Estimates, from a fitted model

For each compound: ML-estimated band gap [eV]; ML-estimated thermal conductivity λ [W m⁻¹ K⁻¹]; ML-estimated high-frequency dielectric constant; ML-estimated θ_D [kelvins]
La2SiSeO4 (Pbcm) | 3.35 3.0 4.60 364
SrSi6O8 | 3.80 3.7 3.56 524
K3WO3N | 3.84 1.3 2.80 232
NaLa2Cl7 | 6.67 1.0 3.21 231
V2Cd0.6Mn0.4O6 | 1.68 2.5 4.66 392
CsY0.02La1.98Ag3Te5 (Cmcm) | 1.47 0.48 8.0 154
KInS2O6 | 4.82 2.0 2.80 279
Li4O0.04N0.96Cl | 2.98 3.2 3.43 572